Estimates, from a fitted model

ML-estimated Debye temperature [K]:
Ga9Ca3O2 is 310
Cs8Ho2Mn3P6S22 is 190
BaGeV2S8 is 240
Sc1.86Ir2In0.14 is 330
NiHf2Se4 is 240
LiYTe2 is 210
SrRhAl2 is 280
KSc(MoO4)2 is 300
Nb0.29Mo0.71Si2 is 720
Hf6IrSb2 is 260
Pt3Sb7 is 270
MgTiPt2 is 280
Pr2Pt2O7 is 410
Sr0.6895Pb0.2955Ba0.007VO2.91 is 470
CsCo2As2 is 250
EuNi1.96Au0.04P2 is 290
Cr0.7AsRu1.3 is 330
Co0.97Ni0.03Sb3 is 310
AlSi3P8O16 is 440
MgRu2 is 340
NdAl2Cu2 is 350
Er2Zn is 220
Fe0.65S1.35 is 640
Zr2Co2InPb is 300
Al2V is 600
Ir0.9Sb0.84Se0.96Te0.04 is 300
TbAlSe3 is 230
Bi1.75Pb0.25Pd is 150
LuGe6V6 is 500
Eu7Rh3 is 140
Cr2Ni is 510
Sr0.75Ca0.25AlGe is 270